compound; space group; method; αs (opaque sample) [%]
AlGe2; I41/amd; ML-r2SCAN; 53
Al1 As1 Sr1; P4/nmm; ML-r2SCAN+rVV10; 61
Ni3 S2 Se2 V1; Cmm2; ML-r2SCAN; 60
Cu1 Pt1 Sn2; P2₁/m; ML-r2SCAN; 30
Ca3Tl2Ni6P3Cl2O20; P1; ML-r2SCAN; 85
B2 Co1 Os4 Sc2 W1; I4mm; ML-r2SCAN; 46
Ag3Pd12Al; P4/mmm; ML-r2SCAN; 29
C3 Ca3 N3 Ru1; P6₃/m; ML-r2SCAN; 72
Hf1 N2 Sc1; P3̄m1; ML-r2SCAN; 36
Ir1 Mn1 Pt1 Rh1; Pmmm; ML-r2SCAN; 28
NiCoN; P4/mmm; ML-r2SCAN; 43
Pd2NiGe4; R-3m; ML-r2SCAN; 33
Gd1 Pb5; P6/mmm; ML-r2SCAN; 27
Al3 Cu1 Sr1; I4mm; ML-r2SCAN; 38
PtAuPd4; C2/m; ML-r2SCAN; 26
Al2 Sc1 Si2 Sr1; P3̄m1; ML-r2SCAN; 50